These calculated values have been blurred a little, so none is exact

monoclinic HfO2, S-In pair (S_O–In_Hf) by approximate HSE06 (remark: a level of In_Hf–S_O may be missing) -> (+3/+1) defect level above the top of the valence band 2.07 eV
cubic Y2O3, oxygen divacancy (v_O–v_O) by approximate HSE06 (remark: at or just beyond a band edge in HSE06) -> (-1/-3) defect level above the top of the valence band 5.69 eV
tetragonal HfSiO4 in #141, N-N pair (N_O–N_O) by approximate HSE06 -> (+1/0) defect level above the top of the valence band 2.44 eV